Estimated by a model fitted to DFT

estimated r2SCAN+rVV10 gives Pd3Sn(111)/CoSi2(111) an ideal work of separation (W_sep) of 2.9 J/m².

estimated r2SCAN+rVV10 predicts that PdGa(100)/Nb(110) has an ideal work of separation (W_sep) of 3.3 J/m².

estimated r2SCAN+rVV10 predicts that Fm-3m Fe3Si(110) on Pm-3m CsPbBr3(110) (remark: this method failed a lab check: work of separation) has an ideal work of separation (W_sep) of 0.9 J/m².

estimated r2SCAN+rVV10 predicts that the Ag(001)–LiCl(110) interface (remark: this method failed a lab check: a work of adhesion's change between two substrates) has a separation work of 0.5 J/m².

estimated r2SCAN+rVV10 predicts that Pm-3m VRh3(100) on P63/mmc Dy(0001) has an ideal work of separation (W_sep) of 4.3 J/m².

estimated r2SCAN+rVV10 predicts that IrSi(010)/CaCd2Sb2(0001) (remark: this method failed a lab check: work of separation) has an ideal work of separation (W_sep) of 1.4 J/m².

estimated r2SCAN+rVV10 gives ZnGeO3(0001)/As2O5(101) an ideal work of separation (W_sep) of 0.9 J/m².

estimated r2SCAN+rVV10 predicts that Ta2C(01-11)/Pt(100) has an ideal work of separation (W_sep) of 5.1 J/m².

estimated r2SCAN+rVV10 gives YSi(111)/PtSb(10-10) an ideal work of separation (W_sep) of 1.5 J/m².

estimated r2SCAN+rVV10 gives Ca2Ta2O7(100)/WO3(001) an ideal work of separation (W_sep) of 1 J/m².

estimated r2SCAN+rVV10 predicts that P-62m Pd2Si(0001) on P63/mmc MoTe2(0001) (remark: this method failed a lab check: work of separation) has an ideal work of separation (W_sep) of 0.9 J/m².

estimated r2SCAN+rVV10 gives Ti(0001)/Ba2BiSbO6(10-11) (remark: this method failed a lab check: work of separation) an ideal work of separation (W_sep) of 3.1 J/m².

estimated r2SCAN+rVV10 predicts that TiAl3(001)/Ta2N(0001) has an ideal work of separation (W_sep) of 4.8 J/m².

estimated r2SCAN+rVV10 gives P6/mmm YCo5(10-10) on P4/mmm CoPt(001) an ideal work of separation (W_sep) of 4.2 J/m².

estimated r2SCAN+rVV10 gives PtSe2(0001)/Co2FeSi(110) an ideal work of separation (W_sep) of 1.4 J/m².

estimated r2SCAN+rVV10 gives As(0001)/Pa(110) an ideal work of separation (W_sep) of 1.6 J/m².